Surrogate-model predictions for known or invented materials (not first-principles results)

crystalline Ru3Al in contact with hafnium oxide by ML-r2SCAN meta-GGA (remark: a learned potential made the glass; this method failed a lab check) → Φm,eff 4.4 eV
AuCa in contact with zirconia by ML-r2SCAN meta-GGA (remark: a learned potential made the glass; this method failed a lab check) → Φm,eff 3.6 eV
AuPt in contact with alumina, with 4.5 interfacial O atoms per nm² by ML-r2SCAN meta-GGA (remark: a learned potential made the glass; this method failed a lab check) → Φm,eff 6.4 eV
FeIr in contact with hafnium oxide by ML-r2SCAN meta-GGA (remark: a learned potential made the glass; this method failed a lab check) → Φm,eff 4.5 eV
crystalline Pt3Ni on amorphous ZrO2 with 2 O/nm² between them by ML-r2SCAN meta-GGA (remark: a learned potential made the glass; this method failed a lab check) → Φm,eff 5.4 eV
BeTa on amorphous ZrO2 by ML-r2SCAN meta-GGA (remark: a learned potential made the glass; this method failed a lab check) → Φm,eff 3.9 eV
crystalline Ru3Hf in contact with hafnium oxide, with 7 interfacial O atoms per nm² by ML-r2SCAN meta-GGA (remark: a learned potential made the glass; this method failed a lab check) → Φm,eff 4.7 eV
HfRu in contact with zirconia by ML-r2SCAN meta-GGA (remark: a learned potential made the glass; this method failed a lab check) → Φm,eff 3.8 eV
largely disordered Ag3Ru on amorphous HfO2 with 7 O/nm² between them by ML-r2SCAN meta-GGA (remark: a learned potential made the glass; this method failed a lab check) → Φm,eff 6.0 eV
crystalline MoW in contact with zirconia by ML-r2SCAN meta-GGA (remark: a learned potential made the glass; this method failed a lab check) → Φm,eff 4.0 eV
Au3Sr in contact with alumina by ML-r2SCAN meta-GGA (remark: a learned potential made the glass; this method failed a lab check) → Φm,eff 3.6 eV
NiTi in contact with hafnium oxide by ML-r2SCAN meta-GGA (remark: a learned potential made the glass; this method failed a lab check) → Φm,eff 3.7 eV